Q: What does ML-r²SCAN+rVV10 give for a (102)-oriented CsI₂H surface (P4/mmm)?
A: The ionization energy is 5.82 eV.